Estimates, from a fitted model

# ML-estimated zero-frequency dielectric constant
SBr4 is 5.6
Te3Sb2Cu2SnS3 is 30.1
ScCd2TaO6 (scandium cadmium tantalum oxide) is 30.0
calcium bromide chloride is 6.6
Rb4Ni3O6 (rubidium nickel oxide) is 8.7
TbGaS3 is 13.8
BiH3 is 10.0
CsDyO2 (cesium dysprosium oxide) is 15.6
CaTa2Nb2O11 is 41.1
BiSr3Cl3O3 is 11.2
NbTiScO6 (niobium titanium scandium oxide) is 37.7
FeDyS3 (iron dysprosium sulfide) is 20.2
orthorhombic AlInO3 (aluminum indium oxide) (Pnma, no. 62) is 15.2
NiBa2Si2O7 is 8.8
cubic Li3VSe4 (lithium vanadium selenide) (I-43m, no. 217) is 8.7
Fe4Nb3DyBa2O15 is 29.6
YTaZrO6 (yttrium tantalum zirconium oxide) is 24.3
Ba2La0.95Pr0.05SbO6 is 20.7
Ca3LaTa3O12 (calcium lanthanum tantalum oxide) is 31.0
CaMg2P2O8 is 7.2
DyK3Ge2O7 is 8.7
MgTa2P6O21 is 8.4
Mg0.4Zn0.6O (magnesium zinc oxide) is 7.4
Ca0.9Ba0.1Se (calcium barium selenide) is 10.4
Cr0.09Ge0.91Te is 63
Pb0.7Sn0.3S is 166
ZrSiSO6 is 9.4
SrLa2MoO7 (strontium lanthanum molybdenum oxide) is 21.7
EuAs6O10 is 9.0
CaGeSnO5 is 14.6
Ga2Ca2C3O11 is 9.2
Li2TeW2O9 is 17.4